Properties predicted by machine learning (not simulated directly):

[ML-r2SCAN] tetragonal Y₂Ag₃ZnAl₄ in P-4m2, #115: estimated band gap = 0.0 eV
[ML-r2SCAN] rhombohedral RhAu₃Sb₂ in R-3m, #166: estimated band gap = 0.0 eV